Machine-learning estimates, not calculations

surrogate r²SCAN+rVV10 predicts that P-62m TaN(10-11) on I-42d CdGeAs2(100) (remark: this method failed a lab check: work of separation) has a work of separation of 1.6 J/m².
surrogate r²SCAN+rVV10 gives orthorhombic perovskite yttrium scandate (001)/orthorhombic lanthanum scandate (001) a work of separation of 3.5 J/m².
surrogate r²SCAN+rVV10 predicts that L12 ScRh3(100)/rosiaite-type lead metaantimonate (10-12) (remark: this method failed a lab check: work of separation) has a work of separation of 2.9 J/m².
surrogate r²SCAN+rVV10 predicts that cubic iridium(110)/tetragonal AlInP2(100) [zincblende (110)] (remark: this method failed a lab check: work of separation) has a work of separation of 3.4 J/m².
surrogate r²SCAN+rVV10 gives cubic trivanadium silicide (110)/orthorhombic rubidium pentasulfide (001) (remark: this method failed a lab check: work of separation) a work of separation of 4.1 J/m².
surrogate r²SCAN+rVV10 predicts that R-3m RbTmS2(0001) on Cmc21 Cs2S3(110) has a work of separation of 0.5 J/m².
surrogate r²SCAN+rVV10 predicts that rhombohedral AgScO2(01-12)/cubic sodium chloride (100) has a work of separation of 0.4 J/m².
surrogate r²SCAN+rVV10 gives cubic scandium antimonide (100)/tetragonal zirconium trialuminide (001) a work of separation of 1.9 J/m².
surrogate r²SCAN+rVV10 predicts that tetragonal bismuth oxyselenide (101)/monoclinic PbTi3O7(100) has a work of separation of 0.5 J/m².
surrogate r²SCAN+rVV10 gives cubic lanthanum monotelluride (100)/cubic ScPt3(100) a work of separation of 2.7 J/m².
surrogate r²SCAN+rVV10 gives monoclinic Ni3Sn4(100)/hexagonal scandium diboride (10-11) a work of separation of 2.9 J/m².
surrogate r²SCAN+rVV10 gives titanium dioxide (110) (P42/mnm)/tetragonal potassium tetrachloropalladate(II) (100) a work of separation of 0.2 J/m².
surrogate r²SCAN+rVV10 predicts that Ni(001) on TiB(210) (FeB structure) (remark: this method has passed no lab check, and failed one on pairs that react) has a work of separation of 5 J/m².
surrogate r²SCAN+rVV10 gives CaCu5-type ThIr5(0001)/NaCl-type indium monotelluride (111) a work of separation of 2.5 J/m².
surrogate r²SCAN+rVV10 gives Cmcm NaAlF4(010) on I4/mmm KrF2(112) a work of separation of 0.2 J/m².
surrogate r²SCAN+rVV10 predicts that cubic aluminum phosphide (110)/monoclinic magnesium metavanadate (001) has a work of separation of 0.9 J/m².
surrogate r²SCAN+rVV10 predicts that cubic iron(II,III) oxide (110)/cubic YPt3(110) has a work of separation of 3.1 J/m².
surrogate r²SCAN+rVV10 predicts that trigonal silver subfluoride (10-10)/orthorhombic platinum tetrafluoride (010) (remark: this method failed a lab check: work of separation) has a work of separation of 1.2 J/m².
surrogate r²SCAN+rVV10 gives rhodium(001)/barium tungstate (101) (remark: this method failed a lab check: a work of adhesion's change between two substrates) a work of separation of 0.9 J/m².
surrogate r²SCAN+rVV10 gives orthorhombic trinickel boride (010)/tetragonal tungsten monoboride (001) a work of separation of 5.5 J/m².
surrogate r²SCAN+rVV10 predicts that R-3c InF3(10-14) on I4/mmm Ba4Sb2O(001) has a work of separation of 1.8 J/m².
surrogate r²SCAN+rVV10 gives face-centered cubic gold(110)/hexagonal Ti3Se4(10-10) a work of separation of 1.6 J/m².
surrogate r²SCAN+rVV10 predicts that Fddd TiSi2(001) on P-31m Ta2N(10-10) has a work of separation of 3.8 J/m².
surrogate r²SCAN+rVV10 gives orthorhombic ZrPtGe(001)/hexagonal niobium disilicide (10-11) a work of separation of 3.3 J/m².
surrogate r²SCAN+rVV10 gives C2/m Ni3Sn4(100) on I4/mcm CoSn2(100) a work of separation of 2 J/m².
surrogate r²SCAN+rVV10 gives orthorhombic indium monosulfide (010)/rhombohedral MgAl2Se4(0001) a work of separation of 0.2 J/m².
surrogate r²SCAN+rVV10 gives β-DyH2(111)/rhombohedral barium hexafluorotitanate (11-20) (remark: this method failed a lab check: work of separation) a work of separation of 1 J/m².
surrogate r²SCAN+rVV10 gives body-centered cubic tungsten(100)/monoclinic Nb2Se(001) a work of separation of 2.9 J/m².
surrogate r²SCAN+rVV10 predicts that I4/mmm In(101) on P-3m1 Nd2O2Se(0001) (remark: this method failed a lab check: work of separation) has a work of separation of 0.6 J/m².
surrogate r²SCAN+rVV10 predicts that Fm-3m Pt(110) on Pca21 HfO2(100) (remark: this method failed a lab check: work of separation) has a work of separation of 1.6 J/m².
surrogate r²SCAN+rVV10 predicts that B2 SmRh(110)/tetragonal diiron boride (101) has a work of separation of 3.4 J/m².
surrogate r²SCAN+rVV10 gives Fm-3m Pt(100) on Pnma IrGe(101) a work of separation of 3.8 J/m².